Surrogate-model predictions:

1. YScSe3 (space group C2/m), interstitial Li, in the growth that favours it most: ML-r2SCAN+rVV10 with HSE06 band edges (remark: further charges may be stable) formation energy ΔEf with the Fermi level at the center of the bandgap -0.74 eV
2. CdBeS₂ (space group No. 33), cadmium antisite on the sulfur site, Δμ at the growth limit of lowest defect ΔHf: ML-r2SCAN with HSE06 band edges (remark: further charges may be stable) formation energy ΔEf with the Fermi level at the center of the bandgap 2.59 eV
3. ordered In₁.₇₅Ga₀.₂₅S₃ (space group No. 15), phosphorus dopant on a sulfur site, Δμ at the growth limit of lowest defect ΔHf: ML-r2SCAN with HSE06 band edges (remark: further charges may be stable) formation energy ΔEf with the Fermi level at the center of the bandgap 1.20 eV
4. Li₂BaSnTe₄ (space group No. 121), zinc dopant on a lithium site, Δμ at the growth limit of lowest defect ΔHf: ML-r2SCAN+rVV10 with HSE06 band edges (remark: further charges may be stable) formation energy ΔEf with the Fermi level at the center of the bandgap 0.30 eV
5. AgCuZnSnTe4 (space group I-4), In on Sn's site, in the growth that favours it most: ML-r2SCAN+rVV10 with HSE06 band edges (remark: further charges may be stable) formation energy ΔEf with the Fermi level at the center of the bandgap 0.10 eV
6. SrCuTeF (space group P4/nmm), As on Te's site, in the growth that favours it most: ML-r2SCAN with HSE06 band edges (remark: further charges may be stable) formation energy ΔEf with the Fermi level at the center of the bandgap 0.42 eV
7. ordered GaAs₀.₈₇₅Sb₀.₁₂₅ (space group No. 216), interstitial arsenic, Δμ at the growth limit of lowest defect ΔHf: ML-r2SCAN with HSE06 band edges (remark: further charges may be stable) formation energy ΔEf with the Fermi level at the center of the bandgap 3.68 eV
8. Ta₉VO₂₅ (space group No. 82), silicon dopant on a vanadium site, Δμ at the growth limit of lowest defect ΔHf: ML-r2SCAN with HSE06 band edges (remark: further charges may be stable) formation energy ΔEf with the Fermi level at the center of the bandgap 0.05 eV
9. Cs₂PdC₂ (space group No. 164), potassium interstitial defect: an ML model of the study of a defect (r2SCAN, against HSE06's band edges) (remark: further charges may be stable) defect formation enthalpy at mid-gap EF under the growth conditions most favourable to the defect 0.79 eV
10. Na₂OsF₇ (space group No. 147), interstitial fluorine, Δμ at the growth limit of lowest defect ΔHf: ML-r2SCAN with HSE06 band edges (remark: further charges may be stable) formation energy ΔEf with the Fermi level at the center of the bandgap 1.45 eV
11. calcium magnesium nitride (space group No. 164), nickel dopant on a magnesium site, Δμ at the growth limit of lowest defect ΔHf: ML-r2SCAN with HSE06 band edges (remark: further charges may be stable) formation energy ΔEf with the Fermi level at the center of the bandgap 1.46 eV
12. RuAsP (space group No. 14), ruthenium vacancy, Δμ at the growth limit of lowest defect ΔHf: ML-r2SCAN with HSE06 band edges (remark: further charges may be stable) formation energy ΔEf with the Fermi level at the center of the bandgap 3.18 eV
13. CaSiN2 (space group Pna21), Si vacancy, in the growth that favours it most: ML-r2SCAN with HSE06 band edges (remark: further charges may be stable) formation energy ΔEf with the Fermi level at the center of the bandgap 6.01 eV
14. Ga5As3S3 (space group Pmm2), interstitial H: an ML model of the study of a defect (r2SCAN+rVV10, against HSE06's band edges) (remark: further charges may be stable) defect formation enthalpy at mid-gap EF under the growth conditions most favourable to the defect 0.91 eV
15. NaLi₃GeO₄ (space group No. 88), bismuth dopant on an oxygen site, Δμ at the growth limit of lowest defect ΔHf: ML-r2SCAN with HSE06 band edges (remark: further charges may be stable) formation energy ΔEf with the Fermi level at the center of the bandgap 3.48 eV
16. Al₄BiSb₃ (space group No. 121), hydrogen interstitial defect: an ML model of the study of a defect (r2SCAN, against HSE06's band edges) (remark: further charges may be stable) defect formation enthalpy at mid-gap EF under the growth conditions most favourable to the defect 1.54 eV
17. Cu₂InAlS₄ (space group No. 121), tin dopant on an indium site, Δμ at the growth limit of lowest defect ΔHf: ML-r2SCAN with HSE06 band edges (remark: further charges may be stable) formation energy ΔEf with the Fermi level at the center of the bandgap 0.63 eV
18. Ca₃Ga₂N₄ (space group No. 15), silicon dopant on a gallium site, Δμ at the growth limit of lowest defect ΔHf: ML-r2SCAN with HSE06 band edges (remark: further charges may be stable) formation energy ΔEf with the Fermi level at the center of the bandgap 0.51 eV
19. Hf₃Co₂₄PbO₃₂ (space group No. 70), cobalt antisite on the hafnium site: an ML model of the study of a defect (r2SCAN, against HSE06's band edges, with one trapped carrier's self-interaction removed) (remark: further charges may be stable) defect formation enthalpy at mid-gap EF under the growth conditions most favourable to the defect -0.03 eV
20. Ge(SeO₃)₂ (space group No. 14), oxygen vacancy, Δμ at the growth limit of lowest defect ΔHf: ML-r2SCAN with HSE06 band edges (remark: further charges may be stable) formation energy ΔEf with the Fermi level at the center of the bandgap 2.00 eV
21. ordered In₀.₅Ga₀.₅Sb (space group No. 115), nickel dopant on a gallium site: an ML model of the study of a defect (r2SCAN+rVV10, against HSE06's band edges) (remark: further charges may be stable) defect formation enthalpy at mid-gap EF under the growth conditions most favourable to the defect 1.45 eV
22. potassium tantalate (space group No. 12), oxygen vacancy, Δμ at the growth limit of lowest defect ΔHf: ML-r2SCAN with HSE06 band edges (remark: further charges may be stable) formation energy ΔEf with the Fermi level at the center of the bandgap -1.19 eV
23. CaIn4Se7 (space group Pmn21), Ca vacancy, in the growth that favours it most: ML-r2SCAN with HSE06 band edges (remark: further charges may be stable) formation energy ΔEf with the Fermi level at the center of the bandgap 1.10 eV
24. RaSi5O10 (space group P3m1), Ag on Si's site, in the growth that favours it most: ML-r2SCAN with HSE06 band edges (remark: further charges may be stable) formation energy ΔEf with the Fermi level at the center of the bandgap 3.05 eV
25. LaOCl (space group R-3m), S on Cl's site, in the growth that favours it most: ML-r2SCAN with HSE06 band edges (remark: further charges may be stable) formation energy ΔEf with the Fermi level at the center of the bandgap 0.91 eV
26. Ba₃Ca₄O₇ (space group No. 71), molybdenum dopant on an oxygen site, Δμ at the growth limit of lowest defect ΔHf: ML-r2SCAN with HSE06 band edges (remark: further charges may be stable) formation energy ΔEf with the Fermi level at the center of the bandgap 3.06 eV
27. Mg₂Al₂S₅ (space group No. 5), interstitial sulfur, Δμ at the growth limit of lowest defect ΔHf: ML-r2SCAN with HSE06 band edges (remark: further charges may be stable) formation energy ΔEf with the Fermi level at the center of the bandgap 1.29 eV
28. KMg₃GeAs (space group No. 129), arsenic vacancy, Δμ at the growth limit of lowest defect ΔHf: ML-r2SCAN with HSE06 band edges (remark: further charges may be stable) formation energy ΔEf with the Fermi level at the center of the bandgap 1.09 eV
29. ordered Ga₀.₇₅Al₀.₂₅P (space group No. 121), vanadium dopant on a gallium site: an ML model of the study of a defect (r2SCAN, against HSE06's band edges) (remark: further charges may be stable) defect formation enthalpy at mid-gap EF under the growth conditions most favourable to the defect 1.51 eV
30. NdV₃SiO₁₁ (space group No. 12), vanadium antisite on the neodymium site, Δμ at the growth limit of lowest defect ΔHf: ML-r2SCAN with HSE06 band edges (remark: further charges may be stable) formation energy ΔEf with the Fermi level at the center of the bandgap 1.52 eV
31. Ra₆ZrO₈ (space group No. 225), aluminum dopant on a zirconium site, Δμ at the growth limit of lowest defect ΔHf: ML-r2SCAN with HSE06 band edges (remark: further charges may be stable) formation energy ΔEf with the Fermi level at the center of the bandgap 1.29 eV
32. ordered MgTe₀.₇₅Se₀.₂₅ (space group No. 31), selenium vacancy, Δμ at the growth limit of lowest defect ΔHf: ML-r2SCAN+rVV10 with HSE06 band edges (remark: further charges may be stable) formation energy ΔEf with the Fermi level at the center of the bandgap 1.47 eV